Surrogate-model predictions for known or invented materials:

## Ra3Te2O9 in #194
ML-r2SCAN results
predicted SOC-corrected minimum direct gap: 3.21 eV

## Y2MnRu in P4/mmm
ML-r2SCAN results
ratio of absorption cross-section to particle volume for a small sphere suspended in water at wavelengths of 400 to 700 nm: 18.3 μm²/μm³

## lanthanum calcium platinum oxide La2CaPtO6 in #14
ML-r2SCAN results
infrared intensity sum: 7753 km/mol

## manganese iron nickel oxide Mn2FeNiO6 in #1
ML-r²SCAN+U shifted to the HSE06 gap results
ideal solar conversion efficiency of a 0.5 micron thick PV cell without phonon-assisted absorption: 20.4 %